Estimates, from a fitted model

# ML-estimated fusion temperature [K]; ML-estimated linear thermal expansion coefficient [ppm/°C]; ML-estimated thermal conductivity k [W/(m K)]; ML-estimated Debye θ [K]
Ca3Cd2(ClO2)2: 1556, 14, 3.0, 331
ErTi12: 1674, 9, 12, 359
YMn4Cd: 1392, 16, 5.9, 321
Pr2MgTiSeO5: 1892, 10, 2.4, 402
BaBiSbS4: 1102, 16, 0.62, 191
Tm26Pd8In9: 1380, 13, 7.7, 190
Pd0.68S0.32: 1236, 13, 2.1, 236
RbEuCl3: 1018, 26, 1.1, 181
monoclinic AlSI7 (Pc, no. 7): 412, 31, 0.70, 100
Pr2.9Lu0.1Ga5O12: 1951, 8.0, 5.3, 493
Li0.92Na0.08I: 731, 56, 0.80, 193
RbLaIn6Se2S9: 1230, 13, 1.0, 219
LiS: 924, 25, 2.5, 401
tetragonal TiSiO4 (I41/amd, no. 141): 1796, 5.3, 8, 792
RbCuBr3: 707, 31, 0.66, 136
Cd2AlPO6: 1551, 7.3, 2.8, 428